{"formula": "AlxGa1−xSb (x = 0.8125)/AlxGa1−xAs (x = 0.9375) heterojunction, pseudomorphic on Ge(110)", "xc": "ML-HSE06 + spin-orbit coupling", "remark": "this method failed a lab check", "VBO (first layer − the second layer) [eV]": 1.39}